Machine-learning estimates, not calculations

{"compound": "monoclinic O2Zr", "space_group": "P2_1/c, no. 14", "system": "Co_i diffusion, charge state +3", "method": "estimated DFT-r2SCAN", "migration barrier [eV]": 3.42}